amorphous Mg0.8Ta0.2O1.3 on InGaP2
functional: ML-r2SCAN with hybrid band edges
remark: a learned potential made the glass; this method failed a lab check
conduction band offset (barrier for electrons): 1.8 eV

InGaAs₂ covered by amorphous Ti₀.₆Hf₀.₄O₂
functional: ML-r2SCAN with hybrid band edges
remark: a learned potential made the glass; this method failed a lab check
conduction band offset (barrier for electrons): 1.8 eV

GaN covered by amorphous SrO
functional: ML-r2SCAN with hybrid band edges
remark: a learned potential made the glass; this method failed a lab check
conduction band offset (barrier for electrons): 0.9 eV

amorphous Ti0.8Si0.2O2 on monolayer WSe2
functional: ML-r2SCAN with hybrid band edges
remark: a learned potential made the glass; this method failed a lab check
conduction band offset (barrier for electrons): -0.1 eV

GaN covered by amorphous Nb₀.₆Ge₀.₄O₂.₃
functional: ML-r2SCAN with hybrid band edges
remark: a learned potential made the glass; this method failed a lab check
conduction band offset (barrier for electrons): 1.1 eV

Ge covered by amorphous Al₂Si₂O₇
functional: ML-r2SCAN with hybrid band edges
remark: a learned potential made the glass; this method failed a lab check
conduction band offset (barrier for electrons): 3.9 eV

Ga₂AsP covered by amorphous La₂Si₂O₇
functional: ML-r2SCAN with hybrid band edges
remark: a learned potential made the glass; this method failed a lab check
conduction band offset (barrier for electrons): 2.4 eV

amorphous Si0.7Tb0.3O1.85 on 4H-SiC
functional: ML-r2SCAN with hybrid band edges
remark: a learned potential made the glass; this method failed a lab check; 4f levels left out
conduction band offset (barrier for electrons): 2.1 eV

amorphous Ba0.5Ta0.5O1.07N0.46 on GaN
functional: ML-r2SCAN with hybrid band edges
remark: a learned potential made the glass; this method failed a lab check
conduction band offset (barrier for electrons): 1.4 eV

amorphous Ta0.6Si0.4O2.3 on Ga2AsSb
functional: ML-r2SCAN with hybrid band edges
remark: a learned potential made the glass; this method failed a lab check
conduction band offset (barrier for electrons): 1.9 eV

WS₂ monolayer covered by amorphous Al₀.₉Nb₀.₁O₁.₆
functional: ML-r2SCAN with hybrid band edges
remark: a learned potential made the glass; this method failed a lab check
conduction band offset (barrier for electrons): 1.5 eV

3C-SiC covered by amorphous Er₀.₇Si₀.₃O₁.₆₅
functional: ML-r2SCAN with hybrid band edges
remark: a learned potential made the glass; this method failed a lab check; 4f levels left out
conduction band offset (barrier for electrons): 3.1 eV

GaAs covered by amorphous Al₀.₉Mg₀.₁O₁.₄₅
functional: ML-r2SCAN with hybrid band edges, after melting in r2SCAN
remark: this method failed a lab check
conduction band offset (barrier for electrons): 2.2 eV

amorphous Y0.9Er0.1O1.5 on GaN
functional: ML-r2SCAN with hybrid band edges
remark: a learned potential made the glass; this method failed a lab check; 4f levels left out
conduction band offset (barrier for electrons): 1.3 eV

InGaAs₂ covered by amorphous Lu₀.₈Hf₀.₂O₁.₃₇N₀.₁₅
functional: ML-r2SCAN with hybrid band edges
remark: a learned potential made the glass; this method failed a lab check
conduction band offset (barrier for electrons): 2.6 eV

4H-SiC covered by amorphous Nb₀.₆Sm₀.₄O₁.₈N₀.₂
functional: ML-r2SCAN with hybrid band edges
remark: a learned potential made the glass; this method failed a lab check; 4f levels left out
conduction band offset (barrier for electrons): -0.5 eV

amorphous Hf2Y2O7 on SiGe
functional: ML-r2SCAN with hybrid band edges
remark: a learned potential made the glass; this method failed a lab check
conduction band offset (barrier for electrons): 2.1 eV

amorphous ZnSrO2 on Si
functional: ML-r2SCAN with hybrid band edges
remark: a learned potential made the glass; this method failed a lab check
conduction band offset (barrier for electrons): 0.2 eV

amorphous La0.6Y0.4O1.5 on 3C-SiC
functional: ML-r2SCAN with hybrid band edges
remark: a learned potential made the glass; this method failed a lab check
conduction band offset (barrier for electrons): 2.8 eV

amorphous In0.6Y0.4O0.91N0.39 on GaN
functional: ML-r2SCAN with hybrid band edges
remark: a learned potential made the glass; this method failed a lab check
conduction band offset (barrier for electrons): -1.0 eV

GaN covered by amorphous Si₀.₈La₀.₂O₁.₉
functional: ML-r2SCAN with hybrid band edges
remark: a learned potential made the glass; this method failed a lab check
conduction band offset (barrier for electrons): 3.6 eV

4H-SiC covered by amorphous B₀.₅Ga₀.₅O₀.₉₁N₀.₃₉
functional: ML-r2SCAN with hybrid band edges
remark: a learned potential made the glass; this method failed a lab check
conduction band offset (barrier for electrons): 0.7 eV

Si covered by amorphous Y₂Zr₂O₇
functional: ML-r2SCAN with hybrid band edges
remark: a learned potential made the glass; this method failed a lab check
conduction band offset (barrier for electrons): 1.5 eV

InAlAs₂ covered by amorphous SrO
functional: ML-r2SCAN with hybrid band edges
remark: a learned potential made the glass; this method failed a lab check
conduction band offset (barrier for electrons): 1.0 eV